formula & symmetry & system & method & remark & result \\
\hline
HfTi2SnO7 & Cm & Hf on Sn's site, in the growth that favours it most & ML-r2SCAN with HSE06 band edges & further charges may be stable & formation energy with Fermi level in mid gap 0.92 eV \\
β-Al$_{0.25}$In$_{0.5}$Ga$_{1.25}$O$_3$/β-Al$_{0.5}$In$_{0.5}$GaO$_3$ heterojunction grown on β-Ga$_2$O$_3$($\bar{2}$01) & - & - & an ML model of a dielectric-dependent hybrid+SOC & this method failed a lab check & electron barrier from the first layer into the second 0.14 eV \\